Properties predicted by machine learning for real and hypothetical materials (not first-principles results)

Q: What does ML-r2SCAN give for La2HfN2Se2 (I4/mmm)?
A: The bandgap (r2SCAN, SOC not included) is 1.2 eV.

Task: estimate the ML-r²SCAN shifted to the HSE06 gap result for BiFeMo3Se8 (R3m).
Answer: index of refraction at 589 nm for light polarized perpendicular to the c-axis 4.1

Task: estimate the ML-r2SCAN result for La2ZrIr2 (P-3m1).
Answer: bare conduction-electron plasma energy E_p 4.0 eV

Q: What does ML-r2SCAN give for SrAl3 (I4/mmm)?
A: The absorptive part of the interband relative permittivity at 0.75 eV is 34.

Q: What does ML-r2SCAN give for TmMoO4Br (C2/m)?
A: The phonon contribution to the Helmholtz free energy (T = 298 K) is 18 meV atom⁻¹.

Q: What does ML-r2SCAN give for Sc18B20PRh3S4 (Pmn21)?
A: The 11 component of the elastic stiffness tensor in Voigt notation is 318 GPa.

Task: estimate the ML-r²SCAN+U shifted to the HSE06 gap result for RbBe2CrF8 (R-3).
Answer: direct absorption onset at α = 10 μm⁻¹ 8.1 eV

Task: estimate the ML-r²SCAN+rVV10 and r²SCAN result for RbCa2I5 (I4/mcm).
Answer: electron-polaron binding energy E_b 70 meV